Machine-learned estimates follow: all values approximate what the named method would give, and none is a calculation or measurement. Some random noise has been added.

If ML-HSE06 is used for Sr on a host lattice site directly beside interstitial Co in silicon, the resulting defect-pair binding energy (all species neutral, positive for attraction) is 2.6 eV.
Question: For a layer of Rh(001) on a substrate of β-gallia-type Ga2O3(100) with 2.8e14 atoms/cm² of Cl sandwiched between them (remark: not checked against measurements), what is the work of separation (relaxed, with the impurity staying on whichever surface gives the lower energy) in ML-r2SCAN? Answer: about 0.1 J/m2.
What does ML-r2SCAN+rVV10 give for the work of separation (relaxed, with the impurity staying on whichever surface gives the lower energy) of a film of NiAl(110) on W5Si3-type Mo5Si3(101) with 1.4e15 atoms/cm² of Mn at the interface (remark: this method has passed no lab check, and failed one on pairs that react)? 4.09 J/m2.
Density functional theory with ML-r2SCAN puts the interfacial segregation energy for the S_i defect at the plane of contact between Cr and Si(111) (remark: an idealized interface) at -1.58 eV.
The association energy (energy released on pairing, with all species neutral) that ML-HSE06 assigns to an extra Al atom between lattice sites paired with an extra Li atom between lattice sites at nearest-neighbour distance in MgO (Fm-3m) is 0.9 eV.
Question: For a complex of a single H interstitial and the Pt_Si substitutional defect at nearest-neighbour separation in SiGe, what is the neutral-state binding energy in ML-HSE06? Answer: 1.8 eV.
For an interface between amorphous Ga0.7La0.3O1.5 and Si(001) containing Mn at an interstitial site (remark: an idealized interface; a learned potential made the glass), ML-r2SCAN gives the dopant segregation energy as 0.3 eV.
Q: What is the ML-r2SCAN work of separation for TaN(001) (rock salt structure) covered first with 2.1e14 Mn atoms per square centimetre and then with Cu(001) (remark: not checked against measurements)? A: 2.62 J/m2.
At the ML-r2SCAN level, the interfacial segregation energy for Si on the Ge sublattice at the plane of contact between LaSi (FeB type) and Ge(001) (remark: an idealized interface) is -0.1 eV.
Result for a monovacancy with one Se and two C substituted in its first shell in Ge, ML-HSE06 level, total binding energy (fully separated minus clustered, neutral charge states throughout): about 2.3 eV.
The table lists the ML-HSE06 defect-defect binding energy for a vacancy left by a missing N atom and Ti substituting for Si on neighbouring sites in β-Si3N4 (remark: all defects neutral) as 0.92 eV.
Next is the complex formed when the vanadium interstitial joins a vacancy whose nearest neighbours include three Be in Ge (Fd-3m), where ML-HSE06 puts the trap binding energy (last interstitial only, all species neutral, positive if trapped) at 1.8 eV.
Method: ML-r2SCAN+rVV10; property: relaxed separation energy per unit area; structure: the RuAl(110)/ReB2(11-20) (rhenium diboride structure) interface after the addition of 6.7 atoms/nm² of Cl (remark: this method has passed no lab check, and failed one on pairs that react); value: 0.76 J/m2.
At the ML-HSE06 level, the pair stabilization energy (energy saved by combining two neutral defects into a neutral complex) for a single Bi atom replacing Ga with substitutional Zn on the Ga site as its nearest neighbour in Ga2O3 (C2/m) is about 3.5 eV.
Estimated segregation energy per atom (most stable interface position minus a position inside the semiconductor) for Sb on the Ge sublattice at an interface site in the Ir (fcc)/Ge(001) stack (remark: an idealized interface) (ML-r2SCAN): -1.6 eV.
